Surrogate-model predictions

Compound  Space group  Case  Theory  Remark  Result
baddeleyite-type HfO$_{2}$  -  Li$_{i}$–Cu$_{i}$ center  ML-predicted hybrid DFT (HSE06)  -  binding energy (positive means attraction) for Fermi level at the host's own trapped hole's level -0.4 eV
wurtzite GaN  -  Be$_{i}$–Ge$_{Ga}$ center  ML-estimated hybrid DFT (HSE06)  -  binding energy (positive means attraction) for Ge$_{Ga}^{•}$ + Be$_{i}^{••}$ → (Ge$_{Ga}$–Be$_{i}$)$^{•••}$ -1.04 eV
HfZrO4  Pc  Mg on Zr's site next to P on Hf's site, an ordered alloy  ML-predicted hybrid DFT (HSE06)  shallow levels aren't counted  (−/3−) transition level above the valence band 4.55 eV
Ga2O3  C2/m  B migration by the interstitial mechanism, β-phase, charge -1  ML-hybrid DFT (HSE06)  -  migration barrier 1.67 eV